hexagonal Sc5Co3NiB6 [P6/mmm, no. 191] by ML-r2SCAN meta-GGA => intrinsic resistivity at 300 K 45.3 μΩ cm
orthorhombic Mn4Bi3Te [Cmmm, no. 65] by ML-PBEsol+SOC => intrinsic resistivity at 300 K 41.8 μΩ cm